# Surrogate-model predictions for possibly hypothetical materials (not calculations)

* PbZr₂O₆(10-1) surface (C2/m, monoclinic), from the bulk band edges: ML-r2SCAN meta-GGA ionization potential 7.22 eV
* RaSn(AsO₄)₂(001) surface (C2/m, monoclinic), from the bulk band edges: ML-r2SCAN meta-GGA ionization potential 4.81 eV
* GaHTe(311) surface (Cm, monoclinic), from the bulk band edges: ML-r2SCAN+rVV10 ionization potential 5.37 eV
* NaLuSe₂(10-11) surface (R-3m, rhombohedral), from the bulk band edges: ML-r2SCAN+rVV10 ionization potential 5.14 eV